Within ML-r²SCAN+U, FeNb2O6 (space group P42/mnm) is found to have a vibrational free energy (298 K) of 40 meV/atom.

Sr2AgBi2 (space group C2/m) was studied in ML-r²SCAN+rVV10, where its interband ε2 (0.75 eV) equals 7.

Within ML-r²SCAN, CaMgBeF6 (space group P-31c) is found to have a total infrared intensity of 2919 km/mol.

Within ML-r²SCAN+U shifted to the HSE06 gap, MnTiWO6 (space group P21/c) is found to have an onset of direct absorption at 10 per μm of 3.2 eV.

BaSrAg2S2F2 (space group P4mm) was studied in ML-r²SCAN, where its zero point energy equals 29 meV/atom.

Within ML-r²SCAN, CaNa2(SeO3)2 (space group P-1) is found to have an electron density of states mass of 4 m_e.

Within ML-r²SCAN, Co2Pt (space group I4/mmm) is found to have a rms Fermi velocity of 5.5 ×10⁵ m/s.

La3MgTa7O23 (space group P-6c2) was studied in ML-r²SCAN and HSE06, where its elastic constant (C13) equals 109 GPa.